# ML estimates for possibly hypothetical materials (not simulated directly)

compound	symmetry	theory	colour CIELAB (L*)
AgPt$_3$	Imm2	ML-r²SCAN	85.9
BaGa4CuIn2	R-3m	ML-r²SCAN	85.3
Ra$_4$CrRu$_3$O$_{12}$	Im$\bar{3}$m	ML-r²SCAN+U	53.6
Hf$_9$Mg$_3$Ti$_4$N$_2$O$_3$	P4/mmm	ML-r²SCAN	76.8
YAu$_3$Sb$_4$	Pm$\bar{3}$m	ML-r²SCAN+rVV10	86.0
La$_4$HfCu	P4/mmm	ML-r²SCAN	83.8
La$_6$In$_9$Cu$_{10}$Pt$_5$	P2	ML-r²SCAN	78.5
La$_4$Mg$_2$Ag$_2$GePt	I4mm	ML-r²SCAN	78.7
TiMn$_2$Co	F$\bar{4}$3m	ML-r²SCAN	79.1
Y6Zn2Ga2IrPd	R-3m	ML-r²SCAN	73.9
La$_8$Ti$_{12}$Cu$_3$Pd$_{34}$Rh$_5$	P4mm	ML-r²SCAN	78.2
Zr$_2$VPd	P4/mmm	ML-r²SCAN	79.7
LiHfS$_2$	R$\bar{3}$m	ML-r²SCAN	41.6
Sc5AgTe9Se	P-3m1	ML-r²SCAN	69.6
Sb$_2$Ir$_7$PtRh	Immm	ML-r²SCAN	84.7
Y$_4$GeS$_3$	Cmmm	ML-r²SCAN	59.1
MnAl$_8$Si$_2$	I4/m	ML-r²SCAN	87.3
Sr$_5$Al$_4$Ni$_3$P$_6$Ir$_2$Rh$_5$	Pmc2$_1$	ML-r²SCAN	74.4
LaMg$_2$CuPt$_4$	R$\bar{3}$m	ML-r²SCAN	81.8
SiPt$_8$Mg$_2$	P4/mmm	ML-r²SCAN	83.9
InCoRhAu	P4/mmm	ML-r²SCAN	79.8
Ba$_2$Sr$_3$Ca$_2$	C2/m	ML-r²SCAN	84.5
ScCoRhB$_2$	I$\bar{4}$m2	ML-r²SCAN	78.1
Ba$_5$La$_{15}$Cu$_8$Ag$_4$	Pnnm	ML-r²SCAN	80.8